Estimates from a network trained on simulations for possibly hypothetical materials (not calculations)

ML-r2SCAN run on orthorhombic Zn2CoSc [Cmcm] finished: LSPR quality factor −ε′/ε″ (λ = 633 nm) = 0.13
ML-r2SCAN run on SrNi2Zn4 [P42/mnm] finished: LSPR quality factor −ε′/ε″ (λ = 633 nm) = 0.33
ML-r2SCAN+rVV10 run on La4Se3 [P21/m] finished: LSPR quality factor −ε′/ε″ (λ = 633 nm) = 0.62
ML-r2SCAN run on monoclinic La4Ca3Si4 [C2/m] finished: LSPR quality factor −ε′/ε″ (λ = 633 nm) = 0.00
ML-r2SCAN run on orthorhombic Ni2Zn4ZrCa [Pma2] finished: LSPR quality factor −ε′/ε″ (λ = 633 nm) = 0.14
ML-r2SCAN+rVV10 run on tetragonal Fe2GeIn [P4/mmm] finished: LSPR quality factor −ε′/ε″ (λ = 633 nm) = 0.09
ML-r2SCAN run on cubic SnTl4Te [F-43m] finished: LSPR quality factor −ε′/ε″ (λ = 633 nm) = 0.19
ML-r2SCAN run on tetragonal NiTcV6Nb5Mn [P4/nmm] finished: LSPR quality factor −ε′/ε″ (λ = 633 nm) = 0.15
ML-r2SCAN run on Mg2AuAl3 [Cm] finished: LSPR quality factor −ε′/ε″ (λ = 633 nm) = 0.15
ML-r2SCAN run on monoclinic Pt4Ca5 [C2/m] finished: LSPR quality factor −ε′/ε″ (λ = 633 nm) = 0.07
ML-r2SCAN run on Mg15Zn2In2Au2 [Pmmm] finished: LSPR quality factor −ε′/ε″ (λ = 633 nm) = 1.14
ML-r2SCAN run on tetragonal NiIn2Ti7Hf3C6 [I-4m2] finished: LSPR quality factor −ε′/ε″ (λ = 633 nm) = 0.00
ML-r2SCAN run on tetragonal Ir2Ni2CoFe3Al4Mn4 [P-4m2] finished: LSPR quality factor −ε′/ε″ (λ = 633 nm) = 0.03
ML-r2SCAN run on hexagonal In10NbMn6HfCa2 [P63mc] finished: LSPR quality factor −ε′/ε″ (λ = 633 nm) = 0.12
ML-r2SCAN run on tetragonal Pd2HfLi [I4/mmm] finished: LSPR quality factor −ε′/ε″ (λ = 633 nm) = 0.20
ML-r2SCAN run on tetragonal Ir2MgSc [P4/mmm] finished: LSPR quality factor −ε′/ε″ (λ = 633 nm) = 0.23
ML-r2SCAN run on monoclinic Ga2AgAu4Fe [C2/m] finished: LSPR quality factor −ε′/ε″ (λ = 633 nm) = 0.64
ML-r2SCAN run on orthorhombic NiPd2Al5 [Pbam] finished: LSPR quality factor −ε′/ε″ (λ = 633 nm) = 0.17
ML-r2SCAN+rVV10 run on monoclinic SrC [C2/m] finished: LSPR quality factor −ε′/ε″ (λ = 633 nm) = 0.83
ML-r2SCAN run on cubic InY [Pm-3m] finished: LSPR quality factor −ε′/ε″ (λ = 633 nm) = 0.13
ML-r2SCAN run on orthorhombic CeCuB2Ir3 [Fddd] finished: LSPR quality factor −ε′/ε″ (λ = 633 nm) = 0.00
ML-r2SCAN run on monoclinic Au2Ba3F2 [P21/m] finished: LSPR quality factor −ε′/ε″ (λ = 633 nm) = 0.21
ML-r2SCAN run on tetragonal ZnNb2Sc2 [I4/mmm] finished: LSPR quality factor −ε′/ε″ (λ = 633 nm) = 0.18
ML-r2SCAN run on orthorhombic Pt4GaAl10La5S5 [Immm] finished: LSPR quality factor −ε′/ε″ (λ = 633 nm) = 0.02